A fitted model's guesses for materials that may not exist (not calculations)

Pt(100) [Fm-3m] deposited on Sc<sub>2</sub>O<sub>3</sub>(110) [Ia-3] was studied in ML-r2SCAN+rVV10 with HSE06 band edges (remark: this method failed a lab check), where its n-type SBH equals 2.80 eV.
Within ML-r²SCAN, amorphous Pt51Fe18B9Zr22 (remark: a learned potential made the glass) is found to have a mass density of 12.74 g/cm^3.
ScSe on GaSb(001) was studied in ML-r²SCAN, where its areal energy density of the interface equals 0.17 J/m^2.
SrReO<sub>4</sub>I (C2/m) was studied in ML-r2SCAN+rVV10, where its effective mass (holes) equals 1.72 m_e.
NaNi<sub>7</sub>Mo<sub>8</sub>O<sub>32</sub> (P1) was studied in ML-r²SCAN, where its total (electronic + ionic) dielectric constant equals 12.0.
BaGaAsS<sub>4</sub> (P2<sub>1</sub>/m) was studied in ML-r²SCAN, where its effective mass (holes) equals 1.50 m_e.
a crystalline Nb<sub>3</sub>Hf gate on amorphous Al<sub>2</sub>O<sub>3</sub> was studied in ML-r²SCAN (remark: a learned potential made the glass), where its rigid work of separation equals 3.33 J/m^2.
Within ML-r2SCAN+rVV10, the (110) facet of Cs<sub>3</sub>As<sub>6</sub>P (P4<sub>1</sub>) (from the bulk band edges) is found to have an ionization potential of 3.54 eV.
Within ML-r²SCAN, the (010) facet of Sr<sub>2</sub>CuAg<sub>2</sub>SbF<sub>13</sub> (Cm) (from the bulk band edges) is found to have an ionization potential of 6.46 eV.
NiSb(0001) [P6<sub>3</sub>/mmc] deposited on NaBr(100) [Fm-3m] was studied in ML-r2SCAN+rVV10 with HSE06 band edges (remark: this method failed a lab check), where its n-type SBH equals 1.50 eV.
InAsSe (Pm) was studied in ML-HSE06+D3, where its predicted bandgap energy equals 1.31 eV.
ML MoSSe (S side down) supported on Pb(110) was studied in ML-r2SCAN+rVV10 with HSE06 band edges (remark: this method failed a lab check), where its n-type SBH equals 0.22 eV.
Within ML-HSE, an O self-interstitial (O<sub>i</sub>) in As<sub>2</sub>SO<sub>8</sub> (P1) (remark: further charges may be stable) is found to have a (+1/0) defect level above the top of the valence band of 1.68 eV.
Within ML-r2SCAN+rVV10 with HSE06 band edges, ML ZrSe<sub>2</sub> supported on W(111) (remark: this method failed a lab check) is found to have an n-type SBH of 0.34 eV.
the AlN(10-10)/WIr interface was studied in ML-r²SCAN, where its areal energy density of the interface equals 2.96 J/m^2.
Within ML-r2SCAN+rVV10, the Li<sub>2</sub>O(111)/Al(001) interface (remark: this method failed a lab check) is found to have a work of separation (WoS) of 0.42 J/m^2.
The (101) surface of FeAs4 (C2221) was studied in ML-r²SCAN, where its surface energy γ equals 0.87 J/m^2.
Within ML-r2SCAN+rVV10, TlAsS<sub>2</sub> (Cc) is found to have an average lattice thermal conductivity κ<sub>L</sub> at 300 K without isotope scattering (Boltzmann transport equation, r2SCAN) of 0.55 W/m-K.
Within ML-r2SCAN+rVV10, the (110) facet of ZnInAlO<sub>4</sub> (P4<sub>3</sub>22) is found to have an ionization potential of 6.08 eV.
Within ML-r2SCAN with HSE06's shift, 74.2HfO<sub>2</sub>·22.7SiO<sub>2</sub>·3.1Al<sub>2</sub>O<sub>3</sub> glass (remark: a learned potential made the glass; this method failed a lab check) is found to have a predicted Tauc band gap of 5.70 eV.
A Tb atom occupying a Na lattice site (Tb<sub>Na</sub>) in ordered Rb<sub>0.5</sub>Na<sub>0.5</sub>LaGa<sub>4</sub>Se<sub>8</sub> (P1) (in the growth limit that most favours this defect) was studied in ML-r2SCAN with HSE06 band edges (remark: further charges may be stable), where its E<sub>form</sub> (E<sub>F</sub> at midgap) equals 0.86 eV.
Sn<sub>5</sub>Mg<sub>2</sub>Ni<sub>2</sub>Cu (P4/mbm) was studied in ML-r²SCAN, where its predicted bandgap energy equals 0.00 eV.
Within ML-r2SCAN+rVV10, 58PbO·42HfO<sub>2</sub> glass (remark: a learned potential made the glass) is found to have a tensile modulus of 54 GPa.
Within ML-HSE, a F self-interstitial (F<sub>i</sub>) in FeF<sub>3</sub> (P-3c1) (remark: further charges may be stable) is found to have a (+1/0) defect level above the top of the valence band of 1.25 eV.